Estimates for ideal, clean interfaces

orthorhombic Co2Si(101)/cubic VTc(111) junction
functional: ML-predicted r2SCAN+rVV10
work of separation W_sep: 5.01 J m-2

tetragonal CoPt(001)/tetragonal TiH2(101) junction
functional: ML-predicted r2SCAN+rVV10
work of separation W_sep: 4.07 J m-2

hexagonal YCo5(11-21)/hexagonal Mg(10-10) junction
functional: ML-predicted r2SCAN+rVV10
work of separation W_sep: 2.64 J m-2

cubic Ti3AlC(110)/tetragonal Ba2ZrS4(001) junction
functional: ML-predicted r2SCAN+rVV10
remark: this method failed a lab check: work of separation
work of separation W_sep: 1.75 J m-2